Estimated by a model fitted to DFT

Calculations on a trigonal Sm₂O₂S(0001)/orthorhombic SrGd₂O₄(001) stack with ML-predicted r2SCAN+rVV10 yield an ideal work of separation (W_sep) of 1.2 J/m².